Surrogate-model predictions

Compound	Symmetry	Case	Functional	Result
bulk 2H-WSe₂	-	titanium interstitial migration, net charge 0	ML-r2SCAN	migration barrier 1.49 eV
wurtzite AlN	P63mc	vacancy of Al next to a vacancy of Al	estimated HSE06	binding energy for neutral defects (positive if bound) 0.84 eV